Machine-learning estimates, not calculations

compound  symmetry  system  method  result
monoclinic HfO2  P21/c  Sn at the Hf position next to Lu at the Hf position (Sn(Hf)–Lu(Hf))  surrogate DFT-HSE06  binding energy for Fermi energy at mid-gap (energy cost of separating the pair) 0.06 eV
Ge  -  Ti diffusing interstitially, q=+3  estimated DFT-r2SCAN  migration barrier 1.13 eV
h-BN  -  Sr at the B position next to As at the B position (Sr(B)–As(B))  ML-DFT-HSE06  binding energy for neutral pair from neutral constituents (energy cost of separating the pair) 2.09 eV
La2O3  P-3m1  Te migration by the interstitial mechanism, hexagonal, charge +2  ML-predicted DFT-HSE06  migration barrier 1.17 eV